Learned estimates of DFT results for possibly hypothetical materials (not first-principles results)

Task: estimate the ML-r2SCAN+rVV10 with HSE06 band edges result for the tetragonal AlInAs₂(001) [zincblende (100)]/cubic Si(111) interface, fit 3.
Answer: conduction offset (film less substrate) 0.1 eV

Task: estimate the ML-r2SCAN+rVV10 with HSE06 band edges result for the trigonal MgCl₂(0001)/tetragonal BaTe₃(100) interface.
Answer: conduction offset (film less substrate) 2.4 eV

Task: estimate the ML-r2SCAN+rVV10 with HSE06 band edges result for R-3 La4Ti3O12(10-14) on Cmc21 Si2N2O(100), fit 2.
Answer: conduction offset (film less substrate) -2.3 eV

Task: estimate the ML-r2SCAN+rVV10 with HSE06 band edges result for the rock-salt MgO(100)/orthorhombic BaSi₂O₅(100) interface.
Answer: conduction offset (film less substrate) 1.3 eV

Task: estimate the ML-r2SCAN+rVV10 with HSE06 band edges result for C2/m As2Te3(001) on I222 Ag2BaSiTe4(010).
Answer: conduction offset (film less substrate) -0.1 eV

Task: estimate the ML-r2SCAN+rVV10 with HSE06 band edges result for the cubic Rb₂Se(111)/orthorhombic LaYO₃(110) interface.
Answer: conduction offset (film less substrate) -2.5 eV

Q: What does ML-r2SCAN+rVV10 with HSE06 band edges give for the rhombohedral Ca₂PI(101̄4)/rhombohedral Sb₂Te₃(0001) interface?
A: The conduction offset (film less substrate) is 2.1 eV.

Q: What does ML-r2SCAN+rVV10 with HSE06 band edges give for the orthorhombic BaSiN₂(010)/cubic BaSnO₃(100) interface?
A: The conduction offset (film less substrate) is 3.7 eV.

Q: What does ML-r2SCAN+rVV10 with HSE06 band edges give for the orthorhombic Bi₂SiO₅(100)/cubic BaSnO₃(110) interface?
A: The conduction offset (film less substrate) is 1.7 eV.

Task: estimate the ML-r2SCAN+rVV10 with HSE06 band edges result for the trigonal ZrS₂(0001)/cubic MgS(100) interface.
Answer: conduction offset (film less substrate) -2.9 eV

Task: estimate the ML-r2SCAN+rVV10 with HSE06 band edges result for the orthorhombic LaInO₃(001)/cubic Cu₃NbSe₄(110) interface, fit 2.
Answer: conduction offset (film less substrate) 0.7 eV

Q: What does ML-r2SCAN+rVV10 with HSE06 band edges give for the triclinic CaGe₂O₅(100)/zircon-type CaCrO₄(100) interface?
A: The conduction offset (film less substrate) is 1.3 eV.

Q: What does ML-r2SCAN+rVV10 with HSE06 band edges give for the cubic Bi₂Sn₂O₇(110)/monoclinic V₂Se₉(110) interface?
A: The conduction offset (film less substrate) is 0.3 eV.

Task: estimate the ML-r2SCAN+rVV10 with HSE06 band edges result for the orthorhombic Mg₂SiO₄(010)/cubic AlSb(110) interface.
Answer: conduction offset (film less substrate) 1.4 eV

Q: What does ML-r2SCAN+rVV10 with HSE06 band edges give for the orthorhombic LaCrO₃(110)/orthorhombic PdSe₂(001) interface?
A: The conduction offset (film less substrate) is 2.6 eV.

Q: What does ML-r2SCAN+rVV10 with HSE06 band edges give for the rhombohedral Ba₂BiSbO₆(101̄4)/cubic Li₂AgSb(100) interface?
A: The conduction offset (film less substrate) is -0.7 eV.

Task: estimate the ML-r2SCAN+rVV10 with HSE06 band edges result for Pm-3m CsBr(110) on R-3c Al6Ge5(10-11).
Answer: conduction offset (film less substrate) 1.3 eV

Task: estimate the ML-r2SCAN+rVV10 with HSE06 band edges result for the cubic Xe(111)/orthorhombic Ca₂SnO₄(010) interface, fit 2.
Answer: conduction offset (film less substrate) 0.8 eV

Task: estimate the ML-r2SCAN+rVV10 with HSE06 band edges result for Fm-3m Rb2S(110) on P-4m2 AlInAs2(100) [zincblende (110)].
Answer: conduction offset (film less substrate) 0.1 eV

Q: What does ML-r2SCAN+rVV10 with HSE06 band edges give for the cubic InP(110)/cubic Ge(100) interface?
A: The conduction offset (film less substrate) is -0.3 eV.

Task: estimate the ML-r2SCAN+rVV10 with HSE06 band edges result for the cubic AlP(111)B/monazite-type LaVO₄(001) interface.
Answer: conduction offset (film less substrate) 0.5 eV

Q: What does ML-r2SCAN+rVV10 with HSE06 band edges give for the monoclinic HfSe₃(001)/rhombohedral BaTiO₃(112̄0) interface?
A: The conduction offset (film less substrate) is -1.7 eV.

Q: What does ML-r2SCAN+rVV10 with HSE06 band edges give for the cubic ZnSe(100)/cubic NbRuSb(100) interface?
A: The conduction offset (film less substrate) is 0.6 eV.

Task: estimate the ML-r2SCAN+rVV10 with HSE06 band edges result for the orthorhombic CaCl₂(010)/monoclinic HgCdO₂(111̄) interface.
Answer: conduction offset (film less substrate) 4.1 eV

Task: estimate the ML-r2SCAN+rVV10 with HSE06 band edges result for the tetragonal PbTiO₃(100)/rosiaite-type PbSb₂O₆(101̄2) interface.
Answer: conduction offset (film less substrate) 0.2 eV

Task: estimate the ML-r2SCAN+rVV10 with HSE06 band edges result for the rhombohedral KLaO₂(101̄4)/cubic InP(110) interface.
Answer: conduction offset (film less substrate) 2.5 eV

Task: estimate the ML-r2SCAN+rVV10 with HSE06 band edges result for the trigonal La₂O₃(011̄1)/orthorhombic Si₂N₂O(100) interface, fit 2.
Answer: conduction offset (film less substrate) -0.6 eV

Task: estimate the ML-r2SCAN+rVV10 with HSE06 band edges result for the chalcopyrite AgGaTe₂(110)/orthorhombic In₄Se₃(010) interface.
Answer: conduction offset (film less substrate) 0.3 eV

Q: What does ML-r2SCAN+rVV10 with HSE06 band edges give for Fdd2 PtF4(100) on F-43m AlSb(111)B?
A: The conduction offset (film less substrate) is 0.2 eV.

Task: estimate the ML-r2SCAN+rVV10 with HSE06 band edges result for the cubic HfPdSn(110)/hexagonal BN(0001) interface.
Answer: conduction offset (film less substrate) -2.0 eV

Task: estimate the ML-r2SCAN+rVV10 with HSE06 band edges result for P63mc AlN(11-20) on P21/m HfSe3(001).
Answer: conduction offset (film less substrate) 4.1 eV

Task: estimate the ML-r2SCAN+rVV10 with HSE06 band edges result for the cubic ZnSe(111)A/monoclinic ZnWO₄(010) interface.
Answer: conduction offset (film less substrate) 0.8 eV